Estimates from a network trained on simulations.

| crystal | symmetry | theory | remark | result |
|---|---|---|---|---|
| Rb7BaY2B15O30 | R32, no. 155 | ML-r²SCAN | - | distance to the next valence band 0.003 eV |
| Ag2BeGeS4 | Pc | ML-r²SCAN | - | cohesive energy 3.68 eV/atom |
| glassy Si65P25H10 (2.066 g/cc) | - | ML-r2SCAN+rVV10 | a learned potential made the glass | mean bond length 2.343 Å |
| Sr2Li3Ga4PSe12 | Pmn2_1, no. 31 | ML-r²SCAN | - | largest clamped film e31f 0.37 C/m² |
| CdTcO4Br | C2/m, no. 12 | ML-r2SCAN with spin–orbit coupling | - | conduction spin splitting 0.0 meV |
| Y4Mg3Hg4Au5 | Cmmm, no. 65 | ML-r²SCAN | - | least unscreened plasma energy over polarisations 3.73 eV |
| PtInSn | P4/mbm | ML-r²SCAN | - | density 11.0 g/cm³ |
| Na2SrThF8 | I-4m2, no. 119 | ML-r²SCAN | - | formation energy with spin-orbit coupling -3.77 eV/atom |